Estimated by a model fitted to DFT

At the estimated HSE06 level, W substituting for Zr directly beside the La-on-Hf substitution in HfZrO4 [Pc] (an ordered alloy) shows a binding energy (positive if they attract) (La_Hf(0) + W_Zr(+2) → La_Hf–W_Zr(+2)) of 0.3 eV.
According to ML-predicted HSE06, Be substituting for Si with substitutional Sb on the Si site as its nearest neighbour in zircon, ZrSiO4 has a binding energy (positive if they attract) (Be_Si(-2) + Sb_Si(-1) → Be_Si–Sb_Si(-3)) of -0.26 eV.
According to estimated HSE06, Fe on Ga's site next to Te on As's site in zinc-blende GaAs has a binding energy for E_F pinned at the conduction band's bottom of 0.59 eV.
At the ML-estimated HSE06 level, a nearest-neighbor pair of a Be interstitial and Si at a La site in hexagonal La2O3 [P-3m1] shows a charge-conserving binding energy for Si_La(-1) + Be_i(0) → Si_La–Be_i(-1) of 0.94 eV.
According to surrogate HSE06, Cu on Ti's site next to Zr on Ti's site in tetragonal SrTiO3 has a complex binding energy for total charge -3 of -0.09 eV.
According to ML-DFT-HSE06, Ga-site Sc paired with a vanadium interstitial defect in gallium nitride has a complex binding energy for neutral pair from neutral constituents (> 0 is attractive) of 0.49 eV.
At the ML-HSE06 level, the nearest-neighbour pair of one P atom in place of a host Si atom and a single Ta atom replacing Si in hafnon, HfSiO4 shows a complex binding energy, P_Si(-1) + Ta_Si(-1) → P_Si–Ta_Si(-2) of 0.88 eV.
According to ML-estimated HSE06, Co on C's site next to interstitial C in 4H-SiC has an energy gain upon Co_C(+1) + C_i(+2) → Co_C–C_i(+3) of 1.34 eV.